However they are worded, all statements below give machine-learned estimates of the named method's results, not calculations or measurements. Some random noise has been added.

According to ML-predicted HSE06, the defect-pair binding energy (all species neutral, positive for attraction) for one Zr atom in an interstitial position directly beside an extra Ti atom between lattice sites in Si equals 1.4 eV.
Next is As on the Si sublattice placed at the YCu5-on-Si(001) interface (remark: an idealized interface), where ML-predicted r2SCAN puts the bulk-to-interface transfer energy (dopant energy at the best interface site minus that in the semiconductor) at -1.3 eV.
Next is a single Ta atom replacing Zr and an interstitial Pd atom in adjacent positions in the monoclinic ZrO2 lattice, where ML-predicted HSE06 puts the neutral-pair binding energy at about 0.86 eV.
With exchange and correlation described by ML-predicted r2SCAN, the relaxed separation energy per unit area for Cu(111) on B-ended aluminium diboride-type TaB2(0001) with C at a dose of 1.3e15 cm^-2 trapped beneath the film (remark: not checked against measurements) is about 0.7 J/m2.
Result for Ru(0001) on CrB-type TaB(111) with O at a coverage of 0.50 ML trapped beneath the film (remark: this method has passed no lab check, and failed one on pairs that react), ML-predicted r2SCAN+rVV10 level, relaxed separation energy per unit area: 1.23 J/m².
Applied to an interstitial Al atom at the TaRu (relaxed from COD 1523017)/Si(111) interface (remark: an idealized interface), ML-predicted r2SCAN gives the segregation energy (final minus initial energy as the dopant leaves the semiconductor interior for the best interface site) as -1.8 eV.
In ML-predicted r2SCAN, the interface segregation energy (lowest-energy interface site minus semiconductor bulk site) associated with the Cr (bcc)/Si(111) heterointerface hosting an extra Cl atom between lattice sites (remark: an idealized interface) is about -3.1 eV.
According to ML-predicted HSE06, the trap binding energy (last interstitial only, all species neutral, positive if trapped) for a cluster of four Zn substituted next to a vacancy in germanium after capturing the Mn_i defect equals 2.22 eV.
The entry for Cr(110) deposited over 0.58 ML of Ti on Zr-ended SrZrO3(101) (orthorhombic perovskite structure) (remark: this method failed a lab check: a work of adhesion's change between two substrates) records the ML-predicted r2SCAN+rVV10 work of separation after relaxation as 2.2 J/m².
Here the segregation energy (best interface site versus semiconductor bulk, negative values favour pile-up) for the Pt_i defect sitting between the amorphous Ta0.9Nb0.1O2.5 film and the Si(001) surface (remark: an idealized interface; a learned potential made the glass) is given by ML-predicted r2SCAN as -0.25 eV.
Turning to one Pt atom in an interstitial position attached to a vacancy decorated with one Te on adjacent substitutional sites in germanium, the ML-predicted HSE06 trap binding energy (last interstitial only, all species neutral, positive if trapped) amounts to 3.45 eV.
The ML-predicted HSE06 result for the binding energy (drop in energy from two distant neutral defects to one neutral pair) of H substituting for Se directly beside C at an interstitial site in WSe2 (P63/mmc) is 3.2 eV.
Based on ML-predicted r2SCAN, the work of separation after relaxation for a layer of In(101) on a substrate of VC(001) (rock salt structure) with Mg at a coverage of 0.67 ML sandwiched between them (remark: not checked against measurements) is estimated at about 1.2 J/m².
